Estimated by a model fitted to DFT

Q: What does ML-estimated HSE06 give for C-site Ga complexed with Si-site Re in 3C-carborundum (F-43m, cubic) (remark: shallow levels aren't counted)?
A: The (0/+1) level relative to the valence band maximum is 1.54 eV.

Q: What does estimated HSE06 give for O-site S complexed with an O-site vacancy in B1 magnesia?
A: The binding energy of the complex for n-type limit, EF = Ec (positive = bound) is 0.2 eV.

Task: estimate the estimated HSE06 result for a substitutional Cl atom complexed with Fe at an interstitial site in diamond cubic elemental silicon.
Answer: binding energy of the complex for EF = Ev + Eg/2 (positive = bound) 0.89 eV

Q: What does ML-HSE06 give for interstitial Mn (Mn_i) diffusion in zinc blende cadmium(II) telluride (F-43m, cubic) (q=+2)?
A: The migration barrier is 0.7 eV.